Task: estimate the ML-r2SCAN+rVV10 result for amorphous Ta90B10 oxide (remark: a learned potential made the glass).
Answer: formation energy -2.97 eV/atom

Task: estimate the ML-DFT-r2SCAN result for P₃O₇F (Cmm2).
Answer: bulk modulus 29.1 GPa

Q: What does ML-r2SCAN+rVV10 with HSE06 band edges give for Bi₂Se₃O₁₀(110) covered by Rh(100) (remark: this method failed a lab check)?
A: The electron barrier is 1.79 eV.

Q: What does ML-r2SCAN+rVV10 give for Rh(001) on Pt2Si(100) (ThH2 structure) (remark: this method failed a lab check)?
A: The work of separation is 4.11 J/m².

Q: What does ML-r2SCAN+U give for a (0001)-oriented surface of Y₆CrO₁₂ (R3̄)?
A: The ionization energy is 6.15 eV.

Task: estimate the ML-DFT-r2SCAN result for VNi5Ga4 (Pc).
Answer: shear modulus 61 GPa

Task: estimate the ML-r2SCAN+rVV10 result for Ca₂Ti₂O₅F₂ (I4/mmm).
Answer: energy of formation -3.63 eV/atom

Task: estimate the ML-DFT-r2SCAN result for CaNb (Cmcm).
Answer: estimated band gap 0.00 eV

Task: estimate the ML-DFT-r2SCAN result for Cd₆Ag₃PRh (P1̄).
Answer: plasma frequency 4.20 eV

Q: What does ML-r2SCAN+rVV10 with HSE06 band edges give for Cs₂PtC₂(112̄0) deposited on LaCuOSe(102)?
A: The valence offset (film less substrate) is 0.34 eV.

Task: estimate the ML-DD-RSH-CAM result for In on Cd's site in BeCd5Se5S (P-1) (remark: further charges may be stable).
Answer: transition level above valence band (+1/0) 2.40 eV

Task: estimate the ML-r2SCAN with HSE06's shift result for amorphous B₂O₃-La₂O₃-Ta₂O₅ (molar ratio 45:37:18) (remark: a learned potential made the glass; this method failed a lab check).
Answer: estimated Tauc gap 5.43 eV

Q: What does ML-r2SCAN+rVV10 give for Mo₃B₂(100)/TeO₃(011̄2) (remark: this method failed a lab check)?
A: The work of separation is 5.71 J/m².

Q: What does ML-DFT-r2SCAN give for AgScO(SO₄) (C2/c)?
A: The hole mass is 5.9 m_e.

Q: What does ML-r2SCAN+rVV10 give for a (001)-oriented surface of LaHg₆I₄BrF₄ (Cmcm) (from the bulk band edges)?
A: The ionization energy is 6.23 eV.

Q: What does ML-DFT-r2SCAN give for La₄Pd₂Ag (Cm)?
A: The plasma frequency is 2.07 eV.